According to ML-DFT (r2SCAN), the (001) surface of BaCu14O8 (space group F222) has a surface energy of 0.64 J/m².